Estimates for ideal, clean interfaces

compound, method, work of separation [J/m²]
TiN(100) (Fm-3m)/Co2FeAl(100) (Fm-3m) junction, ML-predicted r2SCAN+rVV10, 2.7